ML estimates for known or invented materials

We ran ML-r²SCAN with HSE06 band edges on antisite aluminum on the silicon sublattice (Al(Si)) in triclinic Al2CaSiO6 [P-1, no. 2] (optimal growth conditions for forming the defect) (remark: further charges may be stable) and found that its defect formation energy with E_F halfway between the VBM and CBM is -0.18 eV. When Sc2MgPd2 [P4/mbm] is calculated with ML-r2SCAN meta-GGA, the free-carrier plasma frequency is 3.95 eV. When rhombohedral InNiBi2O6 [R3, no. 146] is calculated with ML-r2SCAN meta-GGA, the bulk modulus is 127 GPa. We ran ML-r2SCAN meta-GGA on a rhombohedral Fe9Sc2Th(01-15) slab [R-3m, no. 166] and found that its workfunction is 3.65 eV. We ran ML-r2SCAN meta-GGA on tetragonal ZnGaTi4 [P4/mmm, no. 123] and found that its modulus of elasticity in shear is 58 GPa. We ran ML-r²SCAN+rVV10 on a-GeTeSe (atomic ratio Ge:Te:Se = 36:23:41) (remark: a learned potential made the glass) and found that its Young modulus is 20.1 GPa. When the Si0.28125Ge0.71875/AlAs interface, coherently strained to (001)-oriented Si0.5Ge0.5 is calculated with ML-HSE06 + SOC (remark: this method failed a lab check), the hole barrier from the first layer into the second layer is 0.91 eV. When orthorhombic GaTa2Mg2O6 [Pmm2, no. 25] is calculated with ML-r2SCAN meta-GGA, the free-carrier plasma frequency is 2.90 eV.